Surrogate-model predictions for real and hypothetical materials (not first-principles results).

When Te on Ca's site in HgCa3Te4 (space group P-4m2) is calculated with ML-r2SCAN+rVV10 with HSE06 band edges (remark: further charges may be stable), the transition level above valence band (+1/0) is 0.64 eV.
We ran ML-HSE06 on a Be interstitial ($\mathrm{Be_{i}}$) in tetragonal beryllium monosulfide (space group P4$_{2}$/m, No. 84) (remark: further charges may be stable) and found that its transition level above valence band (+1/0) is 3.30 eV.
We ran ML-r2SCAN with HSE06 band edges on an interstitial H atom ($\mathrm{H_{i}}$) in rhombohedral MgZrN$_{2}$ (space group R$\bar{3}$m, No. 166) (remark: further charges may be stable) and found that its transition level above valence band (+1/0) is 2.02 eV.
We ran ML-r2SCAN with HSE06 band edges on Er substituting for Ba ($\mathrm{Er_{Ba}}$) in monoclinic Ba$_{2}$SrWO$_{6}$ (space group C2/m, No. 12) (remark: further charges may be stable; 4f levels left out) and found that its transition level above valence band (+1/0) is 3.79 eV.
We ran ML-r2SCAN with HSE06 band edges on O substituting for P ($\mathrm{O_{P}}$) in tetragonal ordered MgSn$_{0.5}$Si$_{0.5}$P$_{2}$ (space group I$\bar{4}$, No. 82) (remark: further charges may be stable) and found that its transition level above valence band (+1/0) is 0.96 eV.
When a Sn vacancy ($\mathrm{V_{Sn}}$) in monoclinic SnNbF$_{6}$ (space group C2/m, No. 12) is calculated with ML-HSE06 (remark: further charges may be stable), the transition level above valence band (+1/0) is 0.46 eV.
We ran ML-r2SCAN with HSE06 band edges on an O vacancy ($\mathrm{V_{O}}$) in triclinic Ba$_{2}$TiNb$_{2}$WO$_{12}$ (space group P1, No. 1) (remark: further charges may be stable) and found that its transition level above valence band (+1/0) is 3.96 eV.
When Zr substituting for La ($\mathrm{Zr_{La}}$) in α-La$_{2}$WO$_{6}$ is calculated with ML-r2SCAN with HSE06 band edges (remark: further charges may be stable), the transition level above valence band (+1/0) is 3.51 eV.